Properties predicted by machine learning for known or invented materials (not calculations).

ML-GW (G0W0 from r2SCAN) predicts that orthorhombic Zn<sub>3</sub>As<sub>2</sub>O<sub>6</sub> (space group Pbam, orthorhombic) has a predicted E<sub>g</sub> of 6.05 eV.

ML-r2SCAN+rVV10 with HSE06 band edges predicts that tetragonal calcium molybdate (101) on cubic silicon(100), coincidence cell 4 has a valence band offset (CaMoO<sub>4</sub> relative to Si) of -3.96 eV.

ML-DFT-HSE06 gives tetragonal Sn<sub>3</sub>Ag<sub>4</sub>Ba<sub>2</sub>Ge<sub>2</sub>Sb<sub>8</sub> (space group P4/mmm, tetragonal) a predicted E<sub>g</sub> of 0.00 eV.

ML-r2SCAN+rVV10 gives the fcc cobalt(100)/cubic cesium tellurium chloride (111) interface (remark: this method failed a lab check) a separation work of 0.65 J/m^2.

ML-r2SCAN+D3 gives Ga–Si–Sb–Te glass (15 at.% Ga, 7 at.% Si, 22 at.% Sb and 56 at.% Te) (remark: a learned potential made the glass) a predicted band gap excluding tail states of 1.17 eV.

ML-DFT-r2SCAN predicts that trigonal Na<sub>3</sub>O (space group P-31m, trigonal) has a plasma energy ħω_p of 3.62 eV.

ML-r2SCAN+rVV10 gives triclinic CaLa<sub>3</sub>Cu<sub>3</sub>AgTe<sub>6</sub>Ru<sub>2</sub> (space group P1, triclinic) a predicted E<sub>g</sub> of 0.00 eV.

ML-r2SCAN+U predicts that rhombohedral VMn<sub>6</sub>O<sub>12</sub> (space group R-3, rhombohedral) has a heat of formation of -2.01 eV per atom.

ML-r2SCAN+rVV10 gives the hexagonal titanium(0001)/cubic magnesium aluminate (100) interface (remark: this method failed a lab check) a separation work of 3.17 J/m^2.

ML-DFT-r2SCAN predicts that an isolated Fe solute atom in bcc Ta has an enthalpy of solution from the pure element of 0.37 eV.

ML-r2SCAN+rVV10 gives hexagonal In<sub>3</sub>NbCa<sub>8</sub>As (space group P6<sub>3</sub>/mmc, hexagonal) a compression modulus of 35.3 GPa.

ML-DFT-r2SCAN gives a neutral missing O atom in rhombohedral Co<sub>2</sub>BaGe<sub>3</sub>O<sub>10</sub> (space group R3m, rhombohedral) (O-rich regime) a defect formation energy of 3.09 eV.